Machine-learning estimates, not calculations

* tetragonal SrTiO3, one Sc atom in place of a host Ti atom immediately neighbouring Cd occupying one Sr site: ML-HSE06 energy gain upon Cd_Sr(0) + Sc_Ti(-1) → Cd_Sr–Sc_Ti(-1) -0.05 eV
* monoclinic HfO2, complex of Ta occupying one Hf site and the K_Hf substitutional defect at nearest-neighbour separation: ML-predicted HSE06 binding energy (positive if they attract) (K_Hf(0) + Ta_Hf(+1) → K_Hf–Ta_Hf(+1)) 0.27 eV
* ZnO, Bi interstitial [+5], wurtzite: surrogate r2SCAN rate-limiting migration barrier 1.95 eV
* wurtzite GaN (space group P63mc), nearest-neighbor pair of Zr at a Ga site and Be in place of one Ga atom: ML-predicted HSE06 binding energy when E_F lies at mid-gap 0.6 eV
* 4H-SiC (space group P63mc), F_C-Sb_Si pair: ML-predicted HSE06 (remark: shallow levels aren't counted) location of ε(+2/+1) above the valence band edge 2.04 eV
* monoclinic Ga2O3, Sc in place of one Ga atom beside Mg in place of one Ga atom: ML-HSE06 (remark: shallow levels aren't counted) transition level above valence band (+1/0) 0.45 eV
* bulk hexagonal BN, nearest-neighbor pair of S on the N site and N at a B site: ML-predicted HSE06 pair binding energy (N_B(0) + S_N(0) → N_B–S_N(0)) 3.18 eV
* HfZrO4 (space group Pc), substitutional yttrium on the zirconium sublattice next to an extra, interstitial lithium atom, an ordered alloy: estimated HSE06 (remark: shallow levels aren't counted) charge transition level (+1/0) below the conduction band minimum 5.11 eV
* monoclinic ZrO2, nearest-neighbour configuration of the Ti_Zr substitutional defect and As at a site normally held by O: ML-HSE06 binding energy of the +3 complex 1.37 eV
* diamond, Zr on interstitial sites carrying total charge +2: ML-estimated r2SCAN activation energy for migration 2.43 eV
* GaSb (space group F-43m), N migration by the interstitial mechanism, zinc-blende, charge +1: estimated HSE06 rate-limiting migration barrier 1.01 eV
* zinc-blende GaP, Cd on Ga's site next to Na on Ga's site: estimated HSE06 (remark: shallow levels aren't counted) -2/-3 level relative to the VBM 1.09 eV
* SiO2 (space group P3221), Mg migration by the interstitial mechanism, α-quartz, charge 0: estimated r2SCAN migration energy 0.6 eV
* wurtzite AlN (space group P63mc), Lu on Al's site next to interstitial N: ML-HSE06 pair binding energy for a Fermi level at the valence band's top 0.14 eV
* α-Al2O3 (space group R-3c), first-neighbour pair formed by interstitial Ni and Zn occupying one Al site: surrogate HSE06 (remark: shallow levels aren't counted) ε(+2/+1) referenced to the valence band edge 1.19 eV
* crystalline InGaZnO4, with Ga and Zn ordered in rows, Be on Ga's site next to La on In's site: surrogate HSE06 (remark: shallow levels aren't counted) transition level for +1/0 relative to the VBM 0.48 eV
* germanium, C_Ge substitution next to a Pt atom occupying a Ge site: surrogate HSE06 neutral-state association energy 0.45 eV
* Si2N2O (space group Cmc21), N-site Cl with an adjacent N vacancy carrying total charge +3, orthorhombic: surrogate HSE06 energy barrier for diffusion (excluding formation) 4.76 eV